Machine-learning estimates for known or invented materials.

When amorphous Mo82Hf18 oxide is calculated with ML-r²SCAN (remark: a learned potential made the glass), the zero-frequency dielectric constant is 12.6.

We ran ML-r²SCAN on melt-quenched amorphous (TiO2)0.47(SiO2)0.437(Y2O3)0.093 (remark: a learned potential made the glass) and found that its zero-frequency dielectric constant is 12.9.